TlYSnCl6 (space group P312); ML-r2SCAN+rVV10 shifted to the HSE06 gap; index of refraction at 589 nm for light polarized perpendicular to the c-axis: 2.0
ordered P₂Se₂.₂₅S₀.₇₅ (space group P1̄, No. 2); ML-r2SCAN+rVV10; minimum lattice thermal conductivity κ_min: 0.35 W m⁻¹ K⁻¹
SrGa2O4 (space group P21); ML-r2SCAN; total IR intensity: 3689 km/mol
RaSiF6 (space group R-3); ML-r2SCAN shifted to the HSE06 gap; direct-transition absorption onset at α = 1 × 10⁴ cm⁻¹: 9.9 eV